Neural-network predictions for materials that may not exist (not first-principles results):

## La7Gd3Np3As3O19 in Pc
ML-r2SCAN shifted to the HSE06 gap results
birefringence at 589 nm: 0.3

## AgGaSe4Si in P-1, triclinic
ML-r2SCAN+rVV10 shifted to the HSE06 gap results
birefringence at 589 nm: 0.09

## ordered YIn2Se0.5S3.5 in P-1, triclinic
ML-r2SCAN shifted to the HSE06 gap with spin–orbit coupling results
birefringence at 589 nm: 0.3

## B3CsH12Mg in P21212, orthorhombic
ML-r2SCAN shifted to the HSE06 gap results
birefringence at 589 nm: 0.007